Bi2Ge4Se5S2 (No. 8) by ML-HSE06, on the structure from B3LYP → electronic contribution to the relative permittivity at the HSE06 level 17.7
Fr3KTe2O8 (No. 164), absolute temperature 300 K by ML-r2SCAN → lattice thermal conductivity κ_pure of isotopically pure material 0.53 W m⁻¹ K⁻¹
SrGeO3/PbSn0.75Ti0.25O3 on SrZrO3(001) by an ML model of a dielectric-dependent hybrid+SOC (remark: this method failed a lab check) → conduction band step from SrGeO3 to PbSn0.75Ti0.25O3 1.79 eV
platinum, isolated W solute atom by ML-r2SCAN → solution energy relative to the elemental solute -1.91 eV
Sr2Y2AlCoO8 (Immm) by ML-HSE06 → predicted band gap E_g 2.70 eV
CdZnO2 (R3m), K on Cd's site, in the growth that favours it most by ML-r2SCAN with HSE06 band edges (remark: further charges may be stable) → E_form (E_F at midgap) 2.25 eV
melt-quenched amorphous (SrO)0.52(HfO2)0.265(MgO)0.194(Al2O3)0.02 by ML-r2SCAN+rVV10 (remark: a learned potential made the glass) → Young's modulus 79 GPa
MgGeSe3 (Pbca), Sb on Ge's site by ML-r2SCAN with HSE06 band edges (remark: further charges may be stable) → ε(0/−) − E_v 1.46 eV
Ca3La6NiO12 (I4/mmm) by ML-r2SCAN+U → bulk modulus K 118 GPa
YAu on InAlP2(001) by ML-r2SCAN → γ_int -0.62 J/m²
cubic MgAl2O4(100) on tetragonal TiAl3(001) by ML-r2SCAN+rVV10 (remark: this method failed a lab check) → W_sep 2.67 J/m²
CaGaLaS4 (No. 63), (021) surface plane, from the bulk band edges by ML-HSE06 → ionization energy 5.83 eV
melt-quenched amorphous Ge26As28S46 (at.%) by ML-r2SCAN+D3 (remark: a learned potential made the glass) → predicted E_g (without band tails) 1.76 eV
BaCuGaP2 (P21/c) by ML-r2SCAN+rVV10 → isotope-pure κ_ph at room temperature, averaged over directions (BTE, r2SCAN) 2.75 W m⁻¹ K⁻¹
Sr3In2P4 (No. 58), Ga(In) by ML-HSE06 (remark: further charges may be stable) → ε(0/−) − E_v 1.58 eV
Ir3Cd on top of Al2O3 by ML-r2SCAN (remark: a learned potential made the glass; this method failed a lab check) → effective work function (EWF) 4.29 eV
K2Rb2LiB5H20 (No. 1) by ML-r2SCAN → ε_∞ (r2SCAN) 2.26
Al7BN8 (No. 8), Mg(Al) by an ML model of the study of a defect (r2SCAN, against HSE06's band edges) (remark: further charges may be stable) → ΔH_f of the defect at E_F = E_VBM + E_g/2 in its most favorable growth limit 0.51 eV
Ca2SI2 (No. 166) by ML-r2SCAN+rVV10 → effective mass of electrons 0.76 m₀
monolayer WSSe (Se side down) on Pd(100) by ML-r2SCAN+rVV10 → work of adhesion W_adh for rigid separation 1.32 J/m²
Cu2MgSiSe3S (No. 8), Cl(S), at the allowed chemical potentials that minimize its formation energy by ML-r2SCAN with HSE06 band edges (remark: further charges may be stable) → E_form (E_F at midgap) 1.44 eV
YMo3C3 (No. 51), (001) surface plane by ML-RPBE → DFT-RPBE OH adsorption energy -1.60 eV
Sr6Ca3As2P4 (No. 17), Na(Ca), at the allowed chemical potentials that minimize its formation energy by ML-r2SCAN with HSE06 band edges (remark: further charges may be stable) → E_form (E_F at midgap) 0.24 eV
Sn2TaGa (No. 225) by ML-r2SCAN → plasma frequency 6.25 eV